Output of a DFT surrogate for materials that may not exist (not simulated directly)

Cu<sub>2</sub>Hf<sub>3</sub>InS<sub>9</sub>Tl<sub>3</sub> (P-1, No. 2) / ML-r²SCAN / maximum longitudinal phonon frequency at the Gamma point 346 1/cm